Neither calculated nor measured, every value below is a machine-learned model's estimate of what the named method would find. Some random noise has been added.

What does surrogate r2SCAN+rVV10 give for the relaxed adhesion energy (work per area to split the interface, minimized over which surface keeps the impurity) of Os(0001) on PbF2(110) (fluorite structure) with a sheet density of 1.1e15 O atoms per cm² trapped beneath the film (remark: this method failed a lab check: a work of adhesion's change between two substrates)? 0.6 J/m².
Our surrogate HSE06 estimate of the capture energy (drop in energy on adding one neutral interstitial to the neutral cluster) for the complex formed when a single Zr interstitial joins a vacancy whose nearest neighbours include two Al in silicon is 2.0 eV.
The surrogate r2SCAN data give the interface segregation energy (lowest-energy interface site minus semiconductor bulk site) for the Sb_Si substitutional defect at the interface between YB12 and Si(110) (remark: an idealized interface) as about -0.7 eV.
For Tl(0001) on BaWO4(001) (scheelite structure) with Mn impurities at 8.7e14 cm⁻² where the two meet (remark: not checked against measurements), the relaxed film-substrate work of separation expected from surrogate r2SCAN is about 0.47 J/m2.
The entry for substitutional Be on the Si site located at the Si(111)/CaGe2 boundary (remark: an idealized interface) records the surrogate r2SCAN interface segregation energy (lowest-energy interface site minus semiconductor bulk site) as -0.57 eV.
Entry for a vacancy with three Sn and one S on neighbouring lattice sites in Si (Fd-3m): surrogate HSE06 total binding energy (neutral cluster relative to all its separate neutral parts, positive if bound) = 5.5 eV.
Going by surrogate HSE06, the binding energy (neutral pair relative to its separate neutral parts, positive if bound) for an extra Cl atom between lattice sites next to substitutional F on the C site in C should be about 8.4 eV.
Evaluating the defect-pair binding energy for a defect pair in BAs (F-43m) with one C atom in an interstitial position next to B at an interstitial site (remark: all defects neutral) with surrogate HSE06 gives about 2.97 eV.
Evaluating the binding energy (energy released when two neutral defects form a neutral pair) for an extra S atom between lattice sites as a nearest neighbour of one Al atom in an interstitial position in Si2N2O with surrogate HSE06 gives about 5.0 eV.
Based on surrogate r2SCAN, the work of separation after relaxation for Ru(0001) in contact with tugarinovite-type MoO2(100) across an interface containing Si at a dose of 1.1e15 cm^-2 (remark: not checked against measurements) is estimated at 1.8 J/m2.
Surrogate HSE06 puts the neutral-pair binding energy for Al2O3 (C2/m) containing substitutional Sb on the O site and Ru at an interstitial site as nearest neighbours at 4.69 eV.
The surrogate HSE06 data give the pair binding strength (energy by which the neutral pair lies below its separate neutral constituents) for the first-neighbour pair formed by the Mn-on-Ti substitution and one Mn atom in an interstitial position in rutile TiO2 as 3.2 eV.
According to surrogate r2SCAN, the segregation energy (negative when the best interface site is more stable than a site inside the semiconductor) for a single Sb atom replacing Si at the Si(111) face beneath a layer of Zr2Si (remark: an idealized interface) equals -0.6 eV.
The surrogate r2SCAN interface segregation energy (lowest-energy interface site minus semiconductor bulk site) for Ge at a site normally held by Si at the interface of YSb on Si(001) (remark: an idealized interface) is -0.3 eV.
Turning to the Pt interstitial located at the Si(001)/PtIn2 (relaxed from COD 9009697) boundary (remark: an idealized interface), the surrogate r2SCAN bulk-to-interface segregation energy amounts to -1.5 eV.
Entry for Pd(111) on β-silicon nitride-type Si3N4(10-10) with B at a coverage of 0.86 ML trapped beneath the film (remark: not checked against measurements): surrogate r2SCAN work of separation = 2.46 J/m².
At the surrogate HSE06 level, the capture energy (drop in energy on adding one neutral interstitial to the neutral cluster) for a vacancy whose nearest neighbours include two Sn in silicon with interstitial N attached is 3.44 eV.
